Estimated by a model fitted to DFT

{"formula": "bulk 2H-MoS2", "case": "single O interstitial and Sc at a site normally held by Mo side by side", "xc": "ML-HSE06", "defect-pair binding energy for Sc_Mo(-1) + O_i(0) → Sc_Mo–O_i(-1) [eV]": 0.37}
{"formula": "C", "sg": "Fd-3m", "case": "F at a site normally held by C as a nearest neighbour of the Si_C substitutional defect", "xc": "estimated HSE06", "energy gain upon F_C(0) + Si_C(0) → F_C–Si_C(0) [eV]": 2.47}
{"formula": "monoclinic HfO2", "sg": "P21/c", "case": "complex of the Fe-on-Hf substitution and the P-on-O substitution at nearest-neighbour separation", "xc": "surrogate HSE06", "binding energy (attraction positive) for Fe_Hf(-2) + P_O(-1) → Fe_Hf–P_O(-3) [eV]": 0.04}
{"formula": "zircon, ZrSiO4", "case": "As_O substitutional defect in the first coordination shell of a single Sc atom replacing Si", "xc": "ML-estimated HSE06", "charge-conserving binding energy for As_O(0) + Sc_Si(-1) → As_O–Sc_Si(-1) [eV]": 0.28}
{"formula": "alpha-Al2O3", "sg": "R-3c", "case": "Ca on Al's site next to Nb on Al's site", "xc": "surrogate HSE06", "defect-pair binding energy for Ca_Al(-1) + Nb_Al(+2) → Ca_Al–Nb_Al(+1) [eV]": 1.13}
{"formula": "cubic BN", "case": "Sn_B-Be_i complex", "xc": "estimated HSE06", "binding energy when E_F lies at mid-gap [eV]": -0.84}
{"formula": "monoclinic ZrO2", "case": "Zr_O-H_i complex", "xc": "ML-HSE06", "reaction energy gain for Zr_O(+4) + H_i(+1) → Zr_O–H_i(+5) [eV]": -0.11}
{"formula": "crystalline InGaZnO4, with Ga and Zn ordered in rows", "case": "Al on Ga's site next to Hf on Ga's site", "xc": "ML-estimated HSE06", "pair binding energy for a Fermi level at the conduction band's bottom [eV]": 0.08}
{"formula": "ceria (CeO2)", "sg": "Fm-3m", "case": "one Li atom in an interstitial position next to substitutional Al on the Ce site", "xc": "ML-HSE06", "binding energy (positive if they attract) (Fermi level at mid-gap) [eV]": 0.81}
{"formula": "wurtzite BeO", "sg": "P63mc", "case": "Lu_Be-Sb_Be pair", "xc": "ML-HSE06", "reaction energy gain for Lu_Be(-1) + Sb_Be(-1) → Lu_Be–Sb_Be(-2) [eV]": 2.21}
{"formula": "rock-salt MgO", "case": "Ge_Mg substitutional defect and a single Cl interstitial side by side", "xc": "ML-estimated HSE06", "pair binding energy for a Fermi level at the conduction band's bottom [eV]": 0.09}
{"formula": "HfZrO4", "sg": "Pc", "case": "In on Hf's site next to Y on Zr's site, an ordered alloy", "xc": "ML-HSE06", "neutral complex dissociation energy [eV]": 0.8}
{"formula": "wurtzite ZnO", "sg": "P63mc", "case": "nearest-neighbour configuration of one Mo atom in place of a host Zn atom and the Nb-on-Zn substitution", "xc": "ML-estimated HSE06", "binding energy for Mo_Zn(+1) + Nb_Zn(+1) → Mo_Zn–Nb_Zn(+2) [eV]": -0.2}
{"formula": "3C-SiC", "sg": "F-43m", "case": "nearest-neighbour pair of Au substituting for Si and Ge at a site normally held by Si", "xc": "ML-HSE06", "binding energy at E_F = mid-gap [eV]": -0.04}
{"formula": "zinc-blende SiGe", "sg": "F-43m", "case": "Au at a site normally held by Si immediately neighbouring Cr at an interstitial site, an ordered alloy", "xc": "ML-HSE06", "binding energy of the neutral pair [eV]": 1.7}
{"formula": "zinc-blende CdTe", "case": "I_Te-Mo_Cd complex", "xc": "estimated HSE06", "binding energy (positive if they attract) (I_Te(+1) + Mo_Cd(+1) → I_Te–Mo_Cd(+2)) [eV]": -0.19}
{"formula": "rhombohedral LaAlO3", "sg": "R-3c", "case": "nearest-neighbor pair of a Mg atom occupying an Al site and B on the Al site", "xc": "ML-estimated HSE06", "stabilization energy of the pair in B_Al(+1) + Mg_Al(0) → B_Al–Mg_Al(+1) [eV]": 0.64}
{"formula": "beta-Ga2O3", "sg": "C2/m", "case": "one C atom in place of a host O atom in the first coordination shell of Ba occupying one Ga site", "xc": "ML-HSE06", "complex binding energy, Ba_Ga(-1) + C_O(0) → Ba_Ga–C_O(-1) [eV]": -0.32}
{"formula": "silicon", "case": "nearest-neighbor pair of a F_i interstitial and a Cl atom at an interstitial site", "xc": "ML-predicted HSE06", "complex binding energy for total charge +2 [eV]": 0.17}
{"formula": "zinc-blende GaAs", "sg": "F-43m", "case": "Mn at an interstitial site and Zn occupying one Ga site side by side", "xc": "ML-HSE06", "binding energy (positive if they attract) (Fermi level at the valence band's top) [eV]": 0.87}
{"formula": "α-quartz SiO2", "case": "one Ba atom in place of a host Si atom immediately neighbouring the Cr_i defect", "xc": "estimated HSE06", "reaction energy gain for Ba_Si(-2) + Cr_i(0) → Ba_Si–Cr_i(-2) [eV]": 0.93}
{"formula": "wurtzite AlN", "sg": "P63mc", "case": "complex of O in place of one N atom and Zr replacing an Al atom", "xc": "surrogate HSE06", "binding energy of the pair in charge state -2 [eV]": 1.5}
{"formula": "wurtzite GaN", "case": "Hf on Ga's site next to Li on Ga's site", "xc": "ML-estimated HSE06", "neutral-state association energy [eV]": 3.36}
{"formula": "beta-Si3N4", "case": "Si occupying one N site adjacent to Sr substituting for Si", "xc": "estimated HSE06", "binding energy of the neutral pair [eV]": 5.07}